| Compound | Space group | Theory | Estimated electronic band gap [eV] |
|---|---|---|---|
| Zr2NiGeSi | C2/m | ML-r²SCAN | 0.00 |
| intermetallic Ba₂Ni₂Au | P3̄m1 | ML-r²SCAN | 0.00 |